Estimates, from a fitted model

Chapter 3 focuses on DyVSe4, with an ML-estimated elastic stiffness constant C12 of 24.1 gigapascals.
Reminder to self: ML-estimated elastic stiffness constant C12 of Ga$_3$H$_3$HoO$_{10}$V = 71 GPa.